Learned estimates of DFT results (not first-principles results)

compound & functional & remark & Schottky barrier height for electrons [eV] \\
\hline
MoIr3 on c-BN(001) & ML-r2SCAN with HSE06 band edges & this method failed a lab check & 3.56 \\
NbZn3 on GaP(001) & ML-r2SCAN with HSE06 band edges & this method failed a lab check & 1.13 \\
BaSi6 contact on Si(111), with segregated Te & ML-r2SCAN with HSE06 band edges & this method failed a lab check & 0.48 \\
Hf contact on GaN(000-1) & ML-r2SCAN with HSE06 band edges & this method failed a lab check & 0.33 \\
AuPb2 on GaSb(110) & ML-r2SCAN with HSE06 band edges & this method failed a lab check & 0.50 \\
Zr2Rh contact on InAs(110) & ML-r2SCAN with HSE06 band edges & this method failed a lab check & -0.49 \\
PdSn3 contact on SiGe(100) & ML-r2SCAN with HSE06 band edges & this method failed a lab check & 0.77 \\
VN on AlGaAs2(110) & ML-r2SCAN with HSE06 band edges & this method failed a lab check & 1.07 \\